These calculated values have been blurred a little, so none is exact

approximate r2SCAN predicts that migration of the Mn_Ta–V_Ta pair in tantalum(IV) carbide [Fm-3m, cubic] (rock-salt) (remark: The lowest form has the vacancy as far from the guest as the definition allows, so they may repel, and be kept together only by the definition) has a 3D migration barrier of 4.51 eV.

approximate HSE06 predicts that a Zr_Al-H_i pair in alpha-aluminum(III) oxide has an association energy (positive = bound) for p-type limit, E_F = E_v of -0.04 eV.

approximate HSE06 predicts that a C_O-Sr_Hf pair in ferroelectric orthorhombic hafnium(IV) oxide (remark: C_O–Sr_Hf(+5) has rearranged away from the named sites; C_O–Sr_Hf(+5) may not be converged; the host may rearrange around C_O(+6); C_O(+6) may not be converged) has an association energy (positive = bound) for (C_O–Sr_Hf) (q = +5) from C_O (q = +6) + Sr_Hf (q = -1) of 2.04 eV.

approximate HSE06 predicts that a S_P-Si_In pair in ZB indium monophosphide has an association energy (positive = bound) for n-type limit, E_F = E_c of -0.79 eV.

approximate HSE06 gives a C_O-La_Hf pair in ordered Hf0.5Zr0.5O2 [Pc, monoclinic] (chemically ordered alloy) an association energy (positive = bound) for (C_O–La_Hf) (q = +1) from C_O (q = +2) + La_Hf (q = -1) of 1.59 eV.

approximate r2SCAN predicts that Au migration by the interstitial mechanism in BN [F-43m] (zinc-blende, charge +1) has a 3D migration barrier of 3.9 eV.

approximate HSE06 predicts that a N_S-W_Mo pair in molybdenite (moly disulfide) [P63/mmc, hexagonal] has an association energy (positive = bound) for p-type limit, E_F = E_v of 0.13 eV.

approximate HSE06 gives As on Si's site next to interstitial N in diamond cubic Si [Fd-3m] an association energy (positive = bound) for (As_Si–N_i) (q = 0) from As_Si (q = +1) + N_i (q = -1) of 1.05 eV.

approximate r2SCAN predicts that migration of the Zr_B–V_B pair in boron monoarsenide [F-43m, cubic] (zinc-blende, charge state -2) has a 3D migration barrier of 3.25 eV.

approximate r2SCAN predicts that Sb_i diffusion in yttrium aluminium garnet [Ia-3d, cubic] (garnet, charge state -1) (remark: In r2SCAN a form with the displaced host atom further from the guest, or the host further rearranged, lies up to 0.4 eV below the lowest compact form; The lowest form's or the saddle's largest moves, in the smaller cell and then in HSE06, add up to over 0.8 Å, so HSE06's value is less sure) has a 3D migration barrier of 0.97 eV.

approximate HSE06 predicts that a Ti_Hf-V_Hf pair in hafnium(IV) silicate [I41/amd, tetragonal] (remark: the host may rearrange around Ti_Hf–v_Hf(+1)) has a (+/0) thermodynamic transition level below the conduction band edge of 6.2 eV.

approximate r2SCAN gives H_i diffusion in elemental tantalum [Im-3m, cubic] (bcc) a 3D migration barrier of 0.43 eV.

approximate HSE06 gives Al_i diffusion in lithium metatantalate [R3c, rhombohedral] (rhombohedral, charge state +3) a migration energy in the (0 0 1) plane of 2.63 eV.

approximate HSE06 predicts that a P_Ge center in α-quartz germanium(IV) oxide [P3121, trigonal] (remark: the host may rearrange around P_Ge(-1)) has a (+/-) thermodynamic transition level above the valence band edge of 5.45 eV.

approximate HSE06 gives a Ga_Ge-S_Ge pair in germanium-I an association energy (positive = bound) for n-type limit, E_F = E_c of 0.98 eV.

approximate HSE06 gives a P_Se-H_i pair in 2H-tungsten(IV) selenide [P63/mmc, hexagonal] an association energy (positive = bound) for p-type limit, E_F = E_v of 1.32 eV.

approximate HSE06 predicts that a N_C-V_Si pair in 4H-carborundum (remark: N_C–v_Si can rearrange into a lower defect; v_Si can rearrange into a lower defect) has an association energy (positive = bound) for (N_C–V_Si) (q = +1) from N_C (q = +1) + V_Si (q = 0) of 0.72 eV.

approximate HSE06 gives a Hf_Si-P_Si pair in alpha-quartz silicon(IV) oxide [P3221, trigonal] an association energy (positive = bound) for neutral pair from neutral constituents of 0.25 eV.

approximate HSE06 predicts that an As_Si-V_Ge pair in zinc-blende Si0.5Ge0.5 [F-43m, cubic] (chemically ordered alloy) (remark: As_Si–v_Ge(-1) can rearrange into a lower defect; v_Ge(-2) can rearrange into a lower defect) has an association energy (positive = bound) for (As_Si–V_Ge) (q = -1) from As_Si (q = +1) + V_Ge (q = -2) of 2.08 eV.

approximate HSE06 predicts that an Al_Zn-N_Se pair in zinc-blende ZnSe [F-43m, cubic] has an association energy (positive = bound) for (Al_Zn–N_Se) (q = 0) from Al_Zn (q = +1) + N_Se (q = -1) of 1.17 eV.

approximate HSE06 predicts that a Ca_Ga-Zn_Ga pair in wurtzite gallium mononitride (remark: the host may rearrange around Ca_Ga–Zn_Ga(+1)) has a (+/-) thermodynamic transition level above the valence band edge of 0.3 eV.

approximate r2SCAN predicts that Sb migration by the interstitial mechanism in InGaZnO4 [P2/m] (ordered crystalline, charge +5) (remark: In r2SCAN a form with the displaced host atom further from the guest, or the host further rearranged, lies up to 0.8 eV below the lowest compact form; The lowest form's or the saddle's largest moves, in the smaller cell and then in HSE06, add up to over 0.8 Å, so HSE06's value is less sure) has a migration energy along [0 1 0] of 2.34 eV.

approximate HSE06 gives Al on Sn's site next to In on Sn's site in rutile SnO2 [P42/mnm] (remark: the host may rearrange around Al_Sn–In_Sn(+1)) an association energy (positive = bound) for (Al_Sn–In_Sn) (q = +1) from Al_Sn (q = +1) + In_Sn (q = 0) of 1.22 eV.

approximate r2SCAN gives O_i diffusion in copper [Fm-3m, cubic] (fcc) a 3D migration barrier of 1 eV.

approximate HSE06 gives a Be_Al-Li_Al pair in 2H-aluminium nitride a (-/2-) thermodynamic transition level below the conduction band edge of 4.24 eV.

approximate r2SCAN predicts that P_i diffusion in zirconium(IV) silicate [I41/amd, tetragonal] (zircon-type, charge state -1) has a migration energy along [0 0 1] of 0.64 eV.

approximate HSE06 gives Al on Ti's site next to a vacancy of Sr in tetragonal SrTiO3 [I4/mcm] (remark: sensitive to the host's soft mode; the perfect host can distort, which the reference lacks; the host may rearrange around Al_Ti–v_Sr(0); the host may rearrange around v_Sr(0)) an association energy (positive = bound) for Fermi level at the host's own trapped hole's level of 0.68 eV.

approximate r2SCAN gives migration of the Ru_Co–V_Co pair in cobalt metal [P63/mmc, hexagonal] (hcp) a 3D migration barrier of 1.21 eV.

approximate HSE06 predicts that Sr on Zr's site next to Y on Zr's site in monoclinic ZrO2 [P21/c] (remark: the host may rearrange around Sr_Zr–Y_Zr(0); the host may rearrange around Sr_Zr(0)) has an association energy (positive = bound) for neutral pair from neutral constituents of 0.69 eV.

approximate HSE06 gives Mg on Zn's site next to S on O's site in wurtzite ZnO [P63mc] (remark: the host may rearrange around S_O(+2)) an association energy (positive = bound) for (Mg_Zn–S_O) (q = +2) from Mg_Zn (q = 0) + S_O (q = +2) of -0.49 eV.

approximate HSE06 gives a Mg_C center in cubic diamond (carbon) a (+/0) thermodynamic transition level above the valence band edge of 0.88 eV.

approximate HSE06 predicts that Ag on Cd's site next to interstitial H in zinc-blende CdTe [F-43m] has an association energy (positive = bound) for neutral pair from neutral constituents of 1.74 eV.